If I recall correctly, As₃S₆Te has an ML-estimated transverse sound velocity of 1.84 km/s.